Estimated by a model fitted to DFT

ML-HSE06 run on sapphire (aluminum(III) oxide), Na–C complex (Na_{i}–C_{Al}) finished: pair binding energy (C_{Al}′′′ + Na_{i}• -> (C_{Al}–Na_{i})′′, energy cost of separating the pair) = 2.54 eV